A fitted model's guesses for possibly hypothetical materials:

monoclinic La4Sr3Ba9Br9Cl3O12 (P21/c, #14) | ML-r²SCAN+rVV10 | average phonon frequency: 171 cm⁻¹